A machine-learned model estimated all of the following values to approximate the stated functional; they are not calculations or measurements. Some random noise has been added.

At the surrogate r2SCAN+rVV10 level, the relaxed adhesion energy (work per area to split the interface, minimized over which surface keeps the impurity) for Sn(100)/Al2O3(100) (β-gallia structure) with 2/3 ML of S between film and substrate (remark: this method failed a lab check: a work of adhesion's change between two substrates) is 0.4 J/m².
Based on surrogate r2SCAN, the segregation energy (minimum dopant energy over interface sites minus its energy within the semiconductor) for the Ti2Pd/Si(110) heterointerface hosting Zn occupying one Si site (remark: an idealized interface) is estimated at -2.0 eV.
For a system consisting of the first-neighbour pair formed by W substituting for Ge and Ru on the Si sublattice in SiGe (remark: all defects neutral), the surrogate HSE06 defect-defect binding energy is 1.4 eV.
Evaluating the pair dissociation energy (energy needed to split the neutral pair into isolated neutral defects) for interstitial B in the first coordination shell of one Be atom in place of a host Si atom in silicon with surrogate HSE06 gives about 3.6 eV.
